Surrogate-model predictions

Formula, Functional, Ideal work of separation [J/m2]
P63/mmc AlTi4N3(0001)/P63/mmc Tl(10-11), estimated r2SCAN+rVV10, 2.46